# Machine-learning estimates for materials that may not exist

ML-DFT (r2SCAN) predicts that MgCu2/4H-SiC(0001) has an interface energy E_int of 1.59 J/m².

ML-DFT (r2SCAN) predicts that α-FeSi2/BeTe(001) has an interface energy E_int of 1.80 J/m².

ML-DFT (r2SCAN) predicts that TaNi3/GaP(001) has an interface energy E_int of 0.86 J/m².

ML-DFT (r2SCAN) gives RuAl/InGaP2(001) an interface energy E_int of 0.65 J/m².

ML-DFT (r2SCAN) gives Nb3Te/Ga2AsP(110) an interface energy E_int of 0.49 J/m².

ML-DFT (r2SCAN) gives YIr/CdSe(0001) an interface energy E_int of -0.82 J/m².

ML-DFT (r2SCAN) gives V2B3/SiGe(001) an interface energy E_int of 1.82 J/m².

ML-DFT (r2SCAN) predicts that LaSi2 on c-BN(001) has an interface energy E_int of 3.06 J/m².

ML-DFT (r2SCAN) predicts that ScB2/N-terminated diamond(111) has an interface energy E_int of 3.58 J/m².

ML-DFT (r2SCAN) predicts that VB2/ZnTe(110) has an interface energy E_int of 1.78 J/m².

ML-DFT (r2SCAN) gives YZn/CdS(10-10) an interface energy E_int of -2.12 J/m².

ML-DFT (r2SCAN) predicts that CaSi/GaSb(110) has an interface energy E_int of -0.28 J/m².

ML-DFT (r2SCAN) predicts that NbCr2/Si(110) has an interface energy E_int of 0.40 J/m².

ML-DFT (r2SCAN) gives HfZn2/In2AsP(001) an interface energy E_int of 0.15 J/m².

ML-DFT (r2SCAN) predicts that HfNi2Ga/InAlAs2(001) has an interface energy E_int of 0.55 J/m².

ML-DFT (r2SCAN) predicts that Y5Si3 on diamond(001) has an interface energy E_int of 3.45 J/m².

ML-DFT (r2SCAN) predicts that Ni2P on ZnS(001) has an interface energy E_int of 1.11 J/m².

ML-DFT (r2SCAN) predicts that Re/β-Ga2O3(100) has an interface energy E_int of 2.38 J/m².

ML-DFT (r2SCAN) gives AuAl2 on BeTe(001) an interface energy E_int of 0.95 J/m².

ML-DFT (r2SCAN) predicts that Os/β-Ga2O3(-201) has an interface energy E_int of 3.29 J/m².

ML-DFT (r2SCAN) predicts that Ru2Si/Cd2SeTe(110) has an interface energy E_int of 1.30 J/m².

ML-DFT (r2SCAN) gives AuGa/c-BN(110) an interface energy E_int of 3.61 J/m².

ML-DFT (r2SCAN) predicts that TaMoN/SiGe(001) has an interface energy E_int of 0.63 J/m².

ML-DFT (r2SCAN) gives Nb3Pt/Ga2AsSb(110) an interface energy E_int of 0.73 J/m².